amorphous Se-Ge (9 at.% Ge, balance Se) | an ML model of a learned potential | mass density: 4.02 g/cm³
AsCoSc2 (010) surface (Cmcm, No. 63) | an ML model of the study of adsorption in HSE06 (starting from r2SCAN's structures) | adsorption energy E_ads of OH calculated with the HSE06 hybrid functional: -0.89 eV